Estimates for ideal, clean interfaces

| crystal | method | remark | result |
|---|---|---|---|
| BaNbO3(110) on top of Sn(110) | ML-predicted r²SCAN+rVV10 | - | separation work 1 J m⁻² |
| LaPt2(100) on top of Ir2Si(100) | ML-predicted r²SCAN+rVV10 | - | separation work 3.82 J m⁻² |
| LaH2(110) on top of BaSnO3(100) | ML-predicted r²SCAN+rVV10 | this method failed a lab check: work of separation | separation work 2.8 J m⁻² |
| LiPb(01-12) on top of WC(11-20) | ML-predicted r²SCAN+rVV10 | - | separation work 2.37 J m⁻² |
| CoSi2(111) on top of InGaSb2(100) [zincblende (110)] | ML-predicted r²SCAN+rVV10 | this method failed a lab check: work of separation | separation work 1.36 J m⁻² |
| I4/mmm TiGa3(112) on Pnma YScO3(110) | ML-predicted r²SCAN+rVV10 | this method failed a lab check: work of separation | separation work 1.57 J m⁻² |
| Ta3Al2C(110) on top of Cu2SiS3(010) | ML-predicted r²SCAN+rVV10 | this method failed a lab check: work of separation | separation work 2.38 J m⁻² |
| P4/mbm Ta3B2(110) on Im-3m Nb(110) | ML-predicted r²SCAN+rVV10 | - | separation work 5.61 J m⁻² |
| V2AlC(0001) on top of Sb2Te(0001) | ML-predicted r²SCAN+rVV10 | - | separation work 2.14 J m⁻² |
| NbAs2(20-1) on top of Ag2BaS2(10-11) | ML-predicted r²SCAN+rVV10 | this method failed a lab check: work of separation | separation work 0.88 J m⁻² |
| I41/amd MoB(001) on I-42d ZnSiAs2(110) | ML-predicted r²SCAN+rVV10 | this method failed a lab check: work of separation | separation work 1.89 J m⁻² |
| interface between Hf(0001) and HfSiO4(101) | ML-predicted r²SCAN+rVV10 | this method failed a lab check: a work of adhesion's change between two substrates | ideal work of separation (W_sep) 1.97 J m⁻² |
| Zr2N2S(0001) on top of SnO2(101) | ML-predicted r²SCAN+rVV10 | - | separation work 1.35 J m⁻² |
| LaZn(110) on top of Nb(100) | ML-predicted r²SCAN+rVV10 | - | separation work 2.79 J m⁻² |
| Y(0001) on TiO2(101) (anatase structure) | ML-predicted r²SCAN+rVV10 | this method failed a lab check: a work of adhesion's change between two substrates | ideal work of separation (W_sep) 2.85 J m⁻² |
| interface between NiAl(110) and YAlO3(100) | ML-predicted r²SCAN+rVV10 | this method failed a lab check: a work of adhesion's change between two substrates | ideal work of separation (W_sep) 1.41 J m⁻² |